Neural-network predictions for possibly hypothetical materials.

ML-HSEsol gives tetragonal MgCd4Te5 in I-4 a predicted lowest direct bandgap of 1.91 eV.
ML-r²SCAN+U+rVV10 gives monoclinic Se5Tc2O22 in C2 a predicted lowest direct bandgap of 2.53 eV.
ML-DFT-HSE06 gives triclinic C16H14Br2O4Zn in P-1 a predicted lowest direct bandgap of 3.86 eV.
ML-DFT-HSE06 predicts that cubic EuCaNiH4 in P2_13 has a predicted lowest direct bandgap of 2.04 eV.
ML-DFT-r2SCAN predicts that trigonal TlNb3O6(SO3)2 in P-3m1 has a predicted lowest direct bandgap of 2.57 eV.
ML-r²SCAN+U gives trigonal EuTiTaO6 in P312 a predicted lowest direct bandgap of 1.11 eV.
ML-DFT-r2SCAN predicts that SiSb2O7 in R-3 has a predicted lowest direct bandgap of 2.68 eV.
ML-DFT-HSE06 gives Bi2H2I3Cl in P32 a predicted lowest direct bandgap of 2.87 eV.
ML-DFT-HSE06 gives monoclinic La2CuSnSe4 in C2/m a predicted lowest direct bandgap of 1.38 eV.
ML-DFT-HSE06 predicts that monoclinic Ti2Sn2Sb9O20 in P2_1/c has a predicted lowest direct bandgap of 2.13 eV.
ML-r²SCAN+U predicts that Fe2PtO5 in C2/c has a predicted lowest direct bandgap of 1.42 eV.
ML-DFT-r2SCAN predicts that La3Al5O12 garnet has a predicted lowest direct bandgap of 4.28 eV.
ML-DFT-HSE06 gives trigonal NbMnMoO6 in P-31c a predicted lowest direct bandgap of 1.49 eV.
ML-r²SCAN+rVV10 predicts that orthorhombic AlIn3Rh4S12 in Cmcm has a predicted lowest direct bandgap of 1.13 eV.
ML-DFT-HSE06 gives orthorhombic Ba3Ca2Te5W10O45 in P2_12_12_1 a predicted lowest direct bandgap of 4.24 eV.
ML-DFT-HSE06 predicts that hexagonal Pr3LuCd12P12 in P6_3/mmc (remark: 4f levels left out) has a predicted lowest direct bandgap of 1.19 eV.